Estimates from a network trained on simulations for real and hypothetical materials (not calculations).

Compound & Method & Remark & Valence offset (film less substrate) [eV] \\
\hline
Pmc21 InGaN2(110) [wurtzite (10-10)] on C2/c NdNbO4(010) & ML-r²SCAN+rVV10 with HSE06 band edges & 4f levels left out & 2.22 \\
cubic gallium arsenide (110) grown on rhombohedral gallium oxide (0001) & ML-r²SCAN+rVV10 with HSE06 band edges & - & 3.04 \\
cubic beryllium sulfide (110) grown on cubic rubidium hexachlorotellurate (111) & ML-r²SCAN+rVV10 with HSE06 band edges & - & 0.52 \\
C2/m As2Te3(001) on P4/nmm LaOF(101), fit 3 & ML-r²SCAN+rVV10 with HSE06 band edges & - & 2.25 \\
P31c Si3N4(10-10) on F-43m HoAuSn(110) & ML-r²SCAN+rVV10 with HSE06 band edges & 4f levels left out & -2.52 \\
Fm-3m RbCl(100) on Cmc21 Bi2SiO5(100) & ML-r²SCAN+rVV10 with HSE06 band edges & - & -0.56 \\
orthorhombic Li₂PdO₂(001) grown on tetragonal AgLaOS(001) & ML-r²SCAN+rVV10 with HSE06 band edges & - & -0.79 \\
tetragonal CZTSe(100) grown on tetragonal tin dioxide (100) & ML-r²SCAN+rVV10 with HSE06 band edges & - & 2.90 \\